In0.1875Al0.125Ga0.6875As/Al0.6875Ga0.3125As0.5625P0.4375, (001) orientation, at the in-plane lattice constant of AlP by ML-HSE06 + spin-orbit coupling (remark: this method failed a lab check) => valence-band edge of In0.1875Al0.125Ga0.6875As above that of Al0.6875Ga0.3125As0.5625P0.4375 0.7 eV
In0.3125Ga0.6875As0.375Sb0.625/In0.875Al0.125As0.875Sb0.125, (001) orientation, at the in-plane lattice constant of Al0.5625Ga0.4375As0.25Sb0.75 by ML-HSE06 + spin-orbit coupling (remark: this method failed a lab check) => valence-band edge of In0.3125Ga0.6875As0.375Sb0.625 above that of In0.875Al0.125As0.875Sb0.125 0.4 eV
Mg0.0625Cd0.9375Se/Zn0.5625Cd0.3125Mg0.125S0.625Se0.375 on GaAs(001) by ML-HSE06 + spin-orbit coupling (remark: this method failed a lab check) => valence-band edge of Mg0.0625Cd0.9375Se above that of Zn0.5625Cd0.3125Mg0.125S0.625Se0.375 0.6 eV
Cd0.375Mg0.625S0.0625Te0.9375/MgTe, (001) orientation, at the in-plane lattice constant of Hg0.625Zn0.375Te by ML-HSE06 + spin-orbit coupling (remark: this method failed a lab check) => valence-band edge of Cd0.375Mg0.625S0.0625Te0.9375 above that of MgTe 0.3 eV
Si1−xGex (x = 0.6875)/AlAs1−xPx (x = 0.5), (001) orientation, at the in-plane lattice constant of Si0.40625Ge0.59375 by ML-HSE06 + spin-orbit coupling (remark: this method failed a lab check) => valence-band edge of Si0.3125Ge0.6875 above that of AlAs0.5P0.5 1.1 eV
InxAl1−xAs (x = 0.625)/MgSe, (001) orientation, at the in-plane lattice constant of MgSe by ML-HSE06 + spin-orbit coupling (remark: this method failed a lab check) => valence-band edge of In0.625Al0.375As above that of MgSe 1.7 eV
InSb/AlxGa1−xN (x = 0.125), (0001) orientation, at the in-plane lattice constant of GaN by ML-HSE06 + spin-orbit coupling (remark: this method failed a lab check) => valence-band edge of InSb above that of Al0.125Ga0.875N 2.3 eV
AlSb/In0.1875Al0.8125As0.75Sb0.25, (110) orientation, at the in-plane lattice constant of InSb by ML-HSE06 + spin-orbit coupling (remark: this method failed a lab check) => valence-band edge of AlSb above that of In0.1875Al0.8125As0.75Sb0.25 0.0 eV
GaAs0.25P0.75/AlP0.6875Sb0.3125 on GaAs(001) by ML-HSE06 + spin-orbit coupling (remark: this method failed a lab check) => valence-band edge of GaAs0.25P0.75 above that of AlP0.6875Sb0.3125 0.0 eV
In0.25Ga0.75As0.75Sb0.25/InxAl1−xP (x = 0.5), (001) orientation, at the in-plane lattice constant of GaAs by ML-HSE06 + spin-orbit coupling (remark: this method failed a lab check) => valence-band edge of In0.25Ga0.75As0.75Sb0.25 above that of In0.5Al0.5P 1.3 eV
InxAl1−xAs (x = 0.9375)/HgxCd1−xSe (x = 0.0625), (001) orientation, at the in-plane lattice constant of InAs by ML-HSE06 + spin-orbit coupling (remark: this method failed a lab check) => valence-band edge of In0.9375Al0.0625As above that of Hg0.0625Cd0.9375Se 0.7 eV
AlxGa1−xP (x = 0.75)/AlxGa1−xP (x = 0.375), (001) orientation, at the in-plane lattice constant of Al0.6875Ga0.3125As by ML-HSE06 + spin-orbit coupling (remark: this method failed a lab check) => valence-band edge of Al0.75Ga0.25P above that of Al0.375Ga0.625P -0.2 eV
InxGa1−xAs (x = 0.8125)/Al0.5625Ga0.4375As0.8125Sb0.1875, (001) orientation, at the in-plane lattice constant of GaSb by ML-HSE06 + spin-orbit coupling (remark: this method failed a lab check) => valence-band edge of In0.8125Ga0.1875As above that of Al0.5625Ga0.4375As0.8125Sb0.1875 -0.1 eV
Al0.3125Ga0.6875P/Ge on GaP(110) by ML-HSE06 + spin-orbit coupling (remark: this method failed a lab check) => valence-band edge of Al0.3125Ga0.6875P above that of Ge -1.5 eV
AlxGa1−xN (x = 0.0625)/InxGa1−xN (x = 0.25), (0001) orientation, at the in-plane lattice constant of GaN by ML-HSE06 + spin-orbit coupling (remark: this method failed a lab check) => valence-band edge of Al0.0625Ga0.9375N above that of In0.25Ga0.75N -0.3 eV
In0.5625Al0.0625Ga0.375As/CdxMg1−xSe (x = 0.125), (001) orientation, at the in-plane lattice constant of GaAs by ML-HSE06 + spin-orbit coupling (remark: this method failed a lab check) => valence-band edge of In0.5625Al0.0625Ga0.375As above that of Cd0.125Mg0.875Se 1.7 eV
InxAl1−xAs (x = 0.5625)/InxGa1−xSb (x = 0.0625), (001) orientation, at the in-plane lattice constant of InAs by ML-HSE06 + spin-orbit coupling (remark: this method failed a lab check) => valence-band edge of In0.5625Al0.4375As above that of In0.0625Ga0.9375Sb -0.8 eV
Zn0.3125Cd0.6875Se/Ge0.875Sn0.125 on ZnTe(001) by ML-HSE06 + spin-orbit coupling (remark: this method failed a lab check) => valence-band edge of Zn0.3125Cd0.6875Se above that of Ge0.875Sn0.125 -1.4 eV
CdxMg1−xSe (x = 0.75)/InxAl1−xAs (x = 0.25), (001) orientation, at the in-plane lattice constant of InP by ML-HSE06 + spin-orbit coupling (remark: this method failed a lab check) => valence-band edge of Cd0.75Mg0.25Se above that of In0.25Al0.75As -0.7 eV
In0.3125Al0.6875As0.5625P0.4375/InxGa1−xSb (x = 0.1875), (001) orientation, at the in-plane lattice constant of GaAs by ML-HSE06 + spin-orbit coupling (remark: this method failed a lab check) => valence-band edge of In0.3125Al0.6875As0.5625P0.4375 above that of In0.1875Ga0.8125Sb -1.7 eV
In0.5Al0.4375Ga0.0625P/ZnTe, (110) orientation, at the in-plane lattice constant of Ge by ML-HSE06 + spin-orbit coupling (remark: this method failed a lab check) => valence-band edge of In0.5Al0.4375Ga0.0625P above that of ZnTe -1.0 eV
InxGa1−xN (x = 0.125)/InxGa1−xN (x = 0.25), (0001) orientation, at the in-plane lattice constant of GaN by ML-HSE06 + spin-orbit coupling (remark: this method failed a lab check) => valence-band edge of In0.125Ga0.875N above that of In0.25Ga0.75N -0.1 eV
CdSe/ZnxCd1−xSe (x = 0.0625), (110) orientation, at the in-plane lattice constant of GaSb by ML-HSE06 + spin-orbit coupling (remark: this method failed a lab check) => valence-band edge of CdSe above that of Zn0.0625Cd0.9375Se 0.0 eV
CdSe1−xTex (x = 0.625)/Zn0.25Mg0.75Se0.0625Te0.9375, (001) orientation, at the in-plane lattice constant of CdTe by ML-HSE06 + spin-orbit coupling (remark: this method failed a lab check) => valence-band edge of CdSe0.375Te0.625 above that of Zn0.25Mg0.75Se0.0625Te0.9375 0.3 eV
Mg0.0625Zn0.9375O/In0.1875Al0.3125Ga0.5N on In0.0625Ga0.9375N(0001) by ML-HSE06 + spin-orbit coupling (remark: this method failed a lab check) => valence-band edge of Mg0.0625Zn0.9375O above that of In0.1875Al0.3125Ga0.5N 0.1 eV
In0.25Ga0.75As/In0.125Al0.625Ga0.25As0.5Sb0.5 on InP(001) by ML-HSE06 + spin-orbit coupling (remark: this method failed a lab check) => valence-band edge of In0.25Ga0.75As above that of In0.125Al0.625Ga0.25As0.5Sb0.5 -0.1 eV
In0.3125Ga0.6875As0.6875P0.3125/InxAl1−xAs (x = 0.875), (001) orientation, at the in-plane lattice constant of GaSb by ML-HSE06 + spin-orbit coupling (remark: this method failed a lab check) => valence-band edge of In0.3125Ga0.6875As0.6875P0.3125 above that of In0.875Al0.125As 0.2 eV
MgS0.75Te0.25/InAs0.4375P0.5625 on Si(001) by ML-HSE06 + spin-orbit coupling (remark: this method failed a lab check) => valence-band edge of MgS0.75Te0.25 above that of InAs0.4375P0.5625 -1.0 eV
In0.1875Al0.0625Ga0.75As/In0.5Al0.25Ga0.25As, (001) orientation, at the in-plane lattice constant of CdTe by ML-HSE06 + spin-orbit coupling (remark: this method failed a lab check) => valence-band edge of In0.1875Al0.0625Ga0.75As above that of In0.5Al0.25Ga0.25As 0.2 eV
In0.3125Al0.6875As0.6875P0.3125/AlAs0.5625P0.4375 on GaAs(001) by ML-HSE06 + spin-orbit coupling (remark: this method failed a lab check) => valence-band edge of In0.3125Al0.6875As0.6875P0.3125 above that of AlAs0.5625P0.4375 0.3 eV
MgS0.375Se0.625/AlAs0.6875Sb0.3125 on InP(001) by ML-HSE06 + spin-orbit coupling (remark: this method failed a lab check) => valence-band edge of MgS0.375Se0.625 above that of AlAs0.6875Sb0.3125 -2.0 eV
ZnO/AlxGa1−xN (x = 0.375), (0001) orientation, at the in-plane lattice constant of ZnO by ML-HSE06 + spin-orbit coupling (remark: this method failed a lab check) => valence-band edge of ZnO above that of Al0.375Ga0.625N 0.2 eV